1. GdIn3S6 [P21/m], In on S's site: ML-DFT-HSE06 (remark: further charges may be stable) (0/-1) level relative to the valence band maximum 1.82 eV
2. RbYS2 [R-3m], Zr on Y's site: ML-r²SCAN+rVV10 with HSE06 band edges (remark: further charges may be stable) (0/-1) level relative to the valence band maximum 3.29 eV
3. TlLuTe2 [R-3m], interstitial H: ML-r²SCAN+rVV10 with HSE06 band edges (remark: further charges may be stable) (0/-1) level relative to the valence band maximum 0.00 eV
4. Zr2N2Se [P6_3/mmc, #194], Er atom occupying a Zr lattice site (Er_Zr): ML-r²SCAN with HSE06 band edges (remark: further charges may be stable; 4f levels left out) (0/-1) level relative to the valence band maximum 0.01 eV